Crystal  Symmetry  Functional  Remark  Result
SrB2Se4  Cccm  ML-r2SCAN  without LO-TO splitting  highest zone-center phonon 683 cm-1
melt-quenched amorphous Ta$_{0.44}$Zr$_{0.34}$Nb$_{0.22}$O$_{2.33}$  -  ML-r2SCAN with HSE06's shift  a learned potential made the glass; this method failed a lab check  predicted Tauc gap 4.5 eV